Learned estimates of DFT results for materials that may not exist (not calculations).

crystal, space group, system, functional, result
RhNi8Ag2, P-3m1, -, ML-DFT (r2SCAN), cohesive energy 4.28 eV/atom
HfZrGe4Te6S12, #8, -, ML-r2SCAN+rVV10 shifted to the HSE06 gap, birefringence at 589 nm 0.88
B10H6CoN6NaO8, #2, -, ML-r2SCAN+rVV10, longitudinal sound speed 5.78 km/s
Ca17Ge3PdO40, #1, temp. 300 K, ML-DFT (r2SCAN), isochoric heat capacity 2.57 MJ/(m³ K)
Ba6Co4Si9Ru11Rh9, #146, -, ML-DFT (r2SCAN), resistivity times mean free path along worst axis 80 ×10⁻¹⁶ Ω m²
Ra2CuAmO6, #139, -, ML-r2SCAN shifted to the HSE06 gap, refractive index at 589 nm (across c) 3.20
Ba3Ca3Fe4Co14, #194, -, ML-DFT (r2SCAN), spin polarisation of current 56 %
Ti2H28C18N2O13, #150, -, ML-r2SCAN+rVV10, vibrational free energy (600 K) 138 meV/atom